Provenance: each value below was estimated by a machine-learned model emulating the named method, and none was calculated or measured. Some random noise has been added.

This section concerns NiAl(110) on Ta-ended Ta2B(001) (CuAl2 structure) with O at a dose of 1.3e15 cm^-2 between them (remark: this method has passed no lab check, and failed one on pairs that react), whose relaxed adhesion energy (work per area to split the interface, minimized over which surface keeps the impurity) in ML-estimated r2SCAN+rVV10 is about 1.10 J/m².
System: Al(111) bonded to Hf-ended aluminium diboride-type HfB2(0001) with 3.4 atoms of B per square nanometre in between (remark: this method has passed no lab check, and failed one on pairs that react); functional: ML-estimated r2SCAN+rVV10; interfacial work of separation: about 3.8 J/m².
The ML-estimated r2SCAN+rVV10 result for the relaxed separation work (lower of the values for leaving the impurity on the film or on the substrate) of Sr-ended SrHfO3(101) (orthorhombic perovskite structure) covered first with 0.44 ML of B and then with Mo(110) (remark: this method failed a lab check: a work of adhesion's change between two substrates) is 1.8 J/m².
For Mg(0001) in contact with YF3(010) (β-YF3 structure) across an interface containing 9.9 N atoms per square nanometre (remark: this method failed a lab check: a work of adhesion's change between two substrates), we find the ML-estimated r2SCAN+rVV10 relaxed work of separation (impurity left on the energetically preferred surface) to be about 0.7 J/m².
Evaluating the interfacial work of separation (both surfaces relaxed, impurity retained by the one that binds it more strongly) for an overlayer of Cd(0001) on baddeleyite-type ZrO2(111) with 7.4e14 Zr atoms per square centimetre at the buried interface (remark: not checked against measurements) with ML-estimated r2SCAN gives 1.6 J/m².
Property: relaxed separation work; system: rock salt-type TaN(001) covered first with 0.70 ML of B and then with CuZn(110) (remark: not checked against measurements); ML-estimated r2SCAN value: 2.0 J/m².
With exchange and correlation described by ML-estimated r2SCAN, the relaxed film-substrate work of separation for In(101) bonded to MoSi-ended A15-type Mo3Si(001) with C at an areal density of 11.8 nm^-2 in between (remark: not checked against measurements) is about 0.8 J/m2.
The entry for the NiAl(110)-on-molybdenum disilicide-type MoSi2(001) interface carrying 14.7 atoms of Si per square nanometre (remark: not checked against measurements) records the ML-estimated r2SCAN work of separation as about 1.81 J/m2.
For the separation energy per unit area (after relaxation, impurity kept on the side that minimizes the energy) for Hf-ended SrHfO3(010) (orthorhombic perovskite structure) coated with Re(0001), with O impurities at 1.0e15 cm⁻² at the boundary (remark: this method failed a lab check: a work of adhesion's change between two substrates), the ML-estimated r2SCAN+rVV10 value is about 1.0 J/m2.
Property: relaxed separation energy per unit area; system: an overlayer of Tl(0001) on Fe2P-type Pd2Si(0001) with C at 11.8 atoms per nm² at the buried interface (remark: this method has passed no lab check, and failed one on pairs that react); ML-estimated r2SCAN+rVV10 value: 0.84 J/m².
At the ML-estimated r2SCAN+rVV10 level, the relaxed work of separation (cost per unit area of detaching the film, with the impurity on the more favourable face) for B-ended aluminium diboride-type HfB2(0001) coated with Bi(0001), with P at 1.57 monolayer coverage at the boundary (remark: this method has passed no lab check, and failed one on pairs that react) is 0.7 J/m2.
The ML-estimated r2SCAN interfacial work of separation for the Nb(110)/SrO-ended SrTiO3(001) (cubic perovskite structure) junction incorporating C at 0.25 monolayer coverage (remark: not checked against measurements) is 1.07 J/m2.
The table lists the ML-estimated r2SCAN relaxed separation work for the Na(110)/TiO2-ended cubic perovskite-type SrTiO3(001) stack with 14.0 atoms/nm² of B between the layers (remark: not checked against measurements) as about 0.9 J/m².
The ML-estimated r2SCAN prediction for the relaxed work of separation (cost per unit area of detaching the film, with the impurity on the more favourable face) of the interface between Ta(110) and scheelite-type LiYF4(101) containing a sheet density of 1.3e15 Cl atoms per cm² (remark: not checked against measurements) is 0.41 J/m².
Applied to VC(110) (rock salt structure) coated with Sn(100), with H at 0.94 monolayer coverage at the boundary (remark: this method has passed no lab check, and failed one on pairs that react), ML-estimated r2SCAN+rVV10 gives the relaxed interfacial work of separation as 0.78 J/m2.
In this work, the relaxed separation energy per unit area for an overlayer of Pt(111) on pseudobrookite-type Ta3N5(110) with 11.6 H atoms per square nanometre at the buried interface (remark: this method failed its lab check) at the ML-estimated r2SCAN+rVV10 level is 0.85 J/m2.
The ML-estimated r2SCAN value of the relaxed work of adhesion for an overlayer of TiN(001) on Ta2C(01-11) (anti-CdI2 structure) with 0.12 ML of H at the buried interface (remark: not checked against measurements) is about 1.6 J/m².
